Estimates for ideal, clean interfaces

At the ML-r²SCAN+rVV10 level, the cubic LaPb3(100)/rock-salt TbTe(100) interface shows an ideal work of separation (W_sep) of 1 J/m². At the ML-r²SCAN+rVV10 level, La(001)/NiSi2(110) (remark: this method has passed no lab check, and failed one on pairs that react) shows a separation work of 2.8 J/m². According to ML-r²SCAN+rVV10, P6/mmm NbAu2(11-20) on I41/amd Sn(100) has an ideal work of separation (W_sep) of 2.3 J/m². According to ML-r²SCAN+rVV10, P4/nmm ZrSiS(001) on Fd-3m Ca2Ta2O7(100) (remark: this method failed a lab check: work of separation) has an ideal work of separation (W_sep) of 0.9 J/m². At the ML-r²SCAN+rVV10 level, the hexagonal Hf5Al3N(10-11)/cubic BAs(110) interface (remark: this method failed a lab check: work of separation) shows an ideal work of separation (W_sep) of 2.6 J/m². At the ML-r²SCAN+rVV10 level, the hexagonal BaAg5(11-21)/monoclinic TaON(100) interface (remark: this method failed a lab check: work of separation) shows an ideal work of separation (W_sep) of 1.1 J/m². At the ML-r²SCAN+rVV10 level, the orthorhombic CaAg(111)/rhombohedral KDyS2(10-14) interface (remark: this method failed a lab check: work of separation) shows an ideal work of separation (W_sep) of 1 J/m². According to ML-r²SCAN+rVV10, the cubic FeNi3(100)/orthorhombic RuSb2(010) interface (remark: this method failed a lab check: work of separation) has an ideal work of separation (W_sep) of 2.5 J/m². According to ML-r²SCAN+rVV10, the cubic AlAs(110)/cubic Li2Te(110) interface has an ideal work of separation (W_sep) of 0.3 J/m². According to ML-r²SCAN+rVV10, Rh(111)/Ta2B(101) (remark: this method has passed no lab check, and failed one on pairs that react) has a separation work of 5.5 J/m². According to ML-r²SCAN+rVV10, the hexagonal Nb2AlC(0001)/cubic NiMnSb(111) interface has an ideal work of separation (W_sep) of 3.7 J/m². At the ML-r²SCAN+rVV10 level, the tetragonal Ta4N5(100)/orthorhombic ScGe(111) interface shows an ideal work of separation (W_sep) of 2.2 J/m². At the ML-r²SCAN+rVV10 level, Fm-3m Al(111) on C2/c LaNbO4(010) (remark: this method failed a lab check: work of separation) shows an ideal work of separation (W_sep) of 0.8 J/m². According to ML-r²SCAN+rVV10, R-3m B(01-12) on Fm-3m K2SnCl6(100) has an ideal work of separation (W_sep) of 0.5 J/m². According to ML-r²SCAN+rVV10, the rutile RuO2(101)/hexagonal AuSn(10-10) interface has an ideal work of separation (W_sep) of 1.4 J/m². At the ML-r²SCAN+rVV10 level, Pt3Sn(111)/TaB(111) (remark: this method has passed no lab check, and failed one on pairs that react) shows a separation work of 3.9 J/m².